# Properties predicted by machine learning for real and hypothetical materials

Within ML-HSE06 + SOC, Si0.28125Ge0.71875/Si0.59375Ge0.40625 on Ge(001) (remark: this method failed a lab check) is found to have a barrier height for holes going from the first layer to the second layer of 0.16 eV.